ML-r²SCAN predicts that CsAgF4 (P21/c, #14) has a bandgap (r2SCAN, SOC not included) of 1.79 eV.
ML-r²SCAN predicts that K2SnCl6 (Fm-3m, #225) has a bandgap (r2SCAN, SOC not included) of 2.88 eV.